Task: estimate the ML-r²SCAN result for LaIrIn [P-62m, #189].
Answer: plasma energy 3.08 eV